# Output of a DFT surrogate (not simulated directly)

formula & symmetry & method & m_e*[001] [m_e] \\
\hline
CsSi8H & P2/m & ML-DFT-r2SCAN & 0.6 \\
K3YP2 & P-62m & ML-r2SCAN+rVV10 & 0.3 \\